However they are worded, all statements below give machine-learned estimates of the named method's results, not calculations or measurements. Some random noise has been added.

For the Na-As pair (Na_i–As_In) in cubic In2O3, the binding energy Eb (neutral defects, energy cost of separating the pair) at the ML-predicted hybrid DFT (HSE06) level of theory is 0.8 eV.
Going by ML-predicted hybrid DFT (HSE06), the association energy (energy cost of separating the pair) for neutral defects for interstitial Fe adjacent to a Hf vacancy in o-hafnium(IV) oxide (No. 29) should be 8.9 eV.
For a B<sub>i</sub>-Te<sub>P</sub> pair in zinc-blende InP (F-43m), we find the ML-predicted hybrid DFT (HSE06) binding energy (positive if they attract) (between neutral defects) to be 0.1 eV.
This section concerns the Agᵢ–As(La) center in rhombohedral perovskite lanthanum aluminate, whose association energy (neutral defects, energy released on pairing) in ML-predicted hybrid DFT (HSE06) is 3.6 eV.
For an interstitial B atom at the boundary between SiGe(110) and a film of Er2Pt (remark: an idealized interface), we find the ML-predicted DFT (r2SCAN) dopant segregation energy (positive if the dopant prefers the semiconductor interior to every interface site) to be about -3.32 eV.
The entry for the NiAl(110)-on-MoSi2(001) interface carrying 4.9 F atoms per square nanometre (remark: not checked against measurements) records the ML-predicted DFT (r2SCAN) work of separation (relaxed separated slabs minus the joined interface, per unit area, with the impurity on its preferred side) as about 0.73 J/m2.
Evaluating the relaxed work of separation (impurity left on the energetically preferred surface) for a layer of Sb(0001) on a substrate of PdCoO2(01-12) with 6.6 atoms of Ti per square nanometre sandwiched between them (remark: this method has passed no lab check, and failed one on pairs that react) with ML-predicted r²SCAN+rVV10 gives about 0.5 J/m2.
For an Al interstitial neighboring substitutional Zn in diamond-cubic Ge (Fd-3m), we find the ML-predicted hybrid DFT (HSE06) Eb (> 0 is attractive) for neutral pair from neutral constituents to be about 2.3 eV.
As for a complex of lithium on the gallium site and vanadium on the gallium site in gallium(III) antimonide-I, the association energy (neutral defects, positive means attraction) with ML-predicted hybrid DFT (HSE06) comes out at 1.14 eV.
The value we adopt for the ML-predicted DFT (r2SCAN) interface segregation energy (referenced to the dopant inside the semiconductor, negative if the best interface site attracts it) of interstitial Ni at the interface of Hf0.6Mg0.4O1.6 on Si(001) (remark: an idealized interface; a learned potential made the glass) is about -0.1 eV.
At the ML-predicted hybrid DFT (HSE06) level, the binding energy (positive if they attract) (between neutral defects) for the Cr$_\text{Ga}$–Cu$_\text{Ga}$ center in CuAu-I ordered In$_{0.5}$Ga$_{0.5}$As (ordered alloy) is 0.4 eV.
Estimated energy of segregation (dopant at the optimal interface site minus dopant in the semiconductor) for an extra Al atom between lattice sites located at the Si(001)/ErLaO3 boundary (remark: an idealized interface; a learned potential made the glass) (ML-predicted DFT (r2SCAN)): -3.14 eV.
The entry for Sn on Si's site next to interstitial H in zinc-blende SiGe (F-43m, an ordered alloy) records the ML-predicted hybrid DFT (HSE06) binding energy (positive if they attract) (between neutral defects) as about 0.38 eV.
Note that the ML-predicted hybrid DFT (HSE06) association energy (> 0 is attractive) for neutral defects for gold at an interstitial site next to nitrogen substituting for silicon in zinc-blende SiGe (ordered alloy structure) is 1.7 eV.
We report the ML-predicted hybrid DFT (HSE06) binding energy (positive if they attract) (between neutral defects) for the vacancy–Al complex (Vac$_\text{O}$–Al$_\text{i}$) in cubic Sc$_{2}$O$_{3}$ as 1.41 eV.
Checked the ML-predicted r²SCAN+rVV10 relaxed work of adhesion for a layer of Ir(001) on a substrate of LiTaO3(10-10) with 5.7e14 B atoms per square centimetre sandwiched between them (remark: this method failed a lab check: a work of adhesion's change between two substrates) and got 2.0 J/m2.
